Ag2AsPS4 in P1, No. 1, at a temperature of 300 K by ML-r²SCAN+rVV10 -> isotopically pure lattice thermal conductivity 0.7 W/(m K)
LiBa2ZnFeN3 in Cc by ML-r²SCAN -> electron effective mass 1.8 electron masses
Er2C2Te in C2/m, No. 12, (101) facet by ML-r²SCAN -> work function 3.1 eV
ScHfAlSi2 (scandium hafnium aluminum silicide) in Imm2, No. 44 by ML-r²SCAN -> plasma frequency 3.3 eV
a-Zr–Al–O–N (23.6 at.% Zr, 16.4 at.% Al, 36 at.% O and 24 at.% N) by ML-r²SCAN+rVV10 (remark: a learned potential made the glass) -> formation energy -2.6 eV/atom
Ga-Pt-Al compound GaPt2Al2 in P-3m1, No. 164, (01-11) facet by ML-RPBE -> adsorption energy of C by RPBE 3.8 eV
Li3Lu(BO3)2 in F-43m, No. 216 by ML-r²SCAN -> hole mass 2.7 m_e
Zn3PtO5 in Pca21 by ML-HSE06, on the structure from r²SCAN -> electronic permittivity in HSE06 4.9
a-Ta13.6La9.6Zr6.6Y3.3O66.8 by ML-r²SCAN+rVV10 (remark: a learned potential made the glass) -> formation energy -3.5 eV/atom
amorphous SiO2/HfO2 with an oxide layer of 75% Sc and 25% U by ML-r²SCAN (remark: a learned potential made the glass; this method failed a lab check; the HfO2 is largely crystalline) -> threshold shift -0.14 V
InBi on top of AlGaN2(000-1) by ML-r²SCAN -> interface energy 1.8 J/m²
ZnW2O5 (zinc tungsten oxide) in P1, No. 1 by ML-GW (G0W0 from HSE06) -> predicted band gap 1.1 eV
a-Si–Al–O–N (26.4 at.% Si, 13 at.% Al, 37.6 at.% O and 23.1 at.% N) by an ML model of a learned potential -> density 2.7 g/cm³
V5W7 in C2/m by ML-r²SCAN -> plasma frequency 6.2 eV
In0.3125Ga0.6875As0.375Sb0.625/GaAs0.3125Sb0.6875 on InAs(001) by ML-HSE06+SOC (remark: this method failed a lab check) -> hole barrier from the first layer into the second -0.1 eV
La4Sc2N3Cl9 in Pbcn, No. 60 by ML-r²SCAN (remark: without LO-TO splitting) -> highest zone-center phonon 669 cm⁻¹